Estimates from a network trained on simulations for known or invented materials (not simulated directly).

SnO2(110) covered by Pd(001) by ML-r2SCAN+rVV10 with HSE06 band edges => electron Schottky barrier 0.16 eV
potassium hexacyanoplatinate(IV) (space group P-31m, trigonal), N interstitial (N(i)), in the growth that favours it most by ML-r2SCAN with HSE06 band edges (remark: further charges may be stable) => defect formation energy with E_F halfway between the VBM and CBM 3.49 eV